Estimates, from a fitted model

Columns: ML-estimated formation energy [eV/atom]; ML-estimated highest zone-center phonon frequency [cm⁻¹]; ML-estimated melting temperature [kelvins]; ML-estimated characteristic Debye temperature [K]; ML-estimated thermal conductivity [W/(cm K)]
Rh4B3, -0.37, 633, 1700, 429, 0.17
CuI2, -0.23, 184, 650, 134, 0.015
AsH4AlSe2O8, -1.38, 2098, 710, 374, 0.018
InCl3, -1.40, 309, 680, 166, 0.017
Nb10Ba6O31, -3.10, 887, 1900, 418, 0.020
ErOF, -4.23, 525, 2400, 402, 0.053
HfSbI, -0.76, 202, 1400, 152, 0.022
SrPbSe3, -1.04, 206, 1100, 177, 0.0068
Y2Sc, -0.11, 184, 1600, 260, 0.12
PdCr, -0.08, 223, 1900, 376, 0.39
LaO6, -1.20, 1298, 730, 269, 0.015
triclinic Zn2LiGe (P-1), -0.22, 326, 810, 308, 0.31
CsGe0.61Br0.39, -0.87, 218, 800, 122, 0.0046
AlS2, -1.06, 528, 1200, 391, 0.047
BaAl4O7, -3.47, 961, 2200, 519, 0.036
orthorhombic OsIn2 (Pnnm), 0.02, 230, 1500, 295, 0.056